ML-r²SCAN gives Y2ThRu6 (C2/c) a bulk elastic modulus of 165 GPa.

ML-r²SCAN predicts that Mg2Zr2Fe3 (R-3m) has a predicted E_gap of 0.0 eV.